{"formula": "AlN/Cd0.0625Zn0.9375O on Al0.1875Ga0.8125N(10−10)", "xc": "ML-HSE06 + spin-orbit coupling", "predicted energy gap of the first layer [eV]": 4.84}
{"formula": "AuYSnSeTe₂", "sg": "Cmcm, orthorhombic", "xc": "ML-r2SCAN + spin-orbit coupling", "spin-splitting coefficient αVB [eV Å]": 0.0000}